formula; method; remark; valence-band edge of the first layer above that of the second layer [eV]
GaAs/In0.5625Al0.0625Ga0.375P on GaAs(001); ML-HSE06 with spin–orbit coupling; this method failed a lab check; 0.47
junction between InAs and In0.1875Al0.8125As0.3125Sb0.6875 (substrate: InAs(001)); ML-HSE06 with spin–orbit coupling; this method failed a lab check; -0.15
junction between InxGa1−xAs (x = 0.4375) and InP (substrate: ZnTe(001)); ML-HSE06 with spin–orbit coupling; this method failed a lab check; 0.43
Zn0.6875Cd0.3125Se/Zn0.8125Cd0.1875S0.25Se0.75 on Zn0.875Cd0.125Se(001); ML-HSE06 with spin–orbit coupling; this method failed a lab check; 0.15
junction between AlN and In0.25Al0.5625Ga0.1875N (substrate: GaN(10−10)); ML-HSE06 with spin–orbit coupling; this method failed a lab check; -0.47
Ge/Si0.46875Ge0.46875Sn0.0625 on Si0.5Ge0.5(001); ML-HSE06 with spin–orbit coupling; this method failed a lab check; 0.34
Al0.5625Ga0.4375As0.25Sb0.75/In0.4375Al0.5625As on GaSb(001); ML-HSE06 with spin–orbit coupling; this method failed a lab check; 0.41
junction between In0.25Al0.4375Ga0.3125N and AlxGa1−xN (x = 0.8125) (substrate: GaN(0001)); ML-HSE06 with spin–orbit coupling; this method failed a lab check; 0.45
junction between InxGa1−xP (x = 0.9375) and ZnSe (substrate: GaAs0.9375Sb0.0625(001)); ML-HSE06 with spin–orbit coupling; this method failed a lab check; 0.54
junction between InxAl1−xAs (x = 0.125) and InxGa1−xP (x = 0.5) (substrate: GaAs0.125P0.875(001)); ML-HSE06 with spin–orbit coupling; this method failed a lab check; 0.09
junction between In0.8125Ga0.1875As0.875Sb0.125 and AlxGa1−xSb (x = 0.0625) (substrate: GaSb(001)); ML-HSE06 with spin–orbit coupling; this method failed a lab check; -0.39
junction between InxGa1−xAs (x = 0.5625) and ZnS1−xTex (x = 0.75) (substrate: GaAs(001)); ML-HSE06 with spin–orbit coupling; this method failed a lab check; 0.14